# Values estimated by a neural network for possibly hypothetical materials (not simulated directly)

ML-r2SCAN meta-GGA run on manganese rhodium sulfide Mn2Rh8S (P4/mmm) finished: Young's modulus E = 268 GPa
ML-r2SCAN meta-GGA run on HfNiRhPt intermetallic (P4_2/mmc) finished: spin polarization of the current = -22 %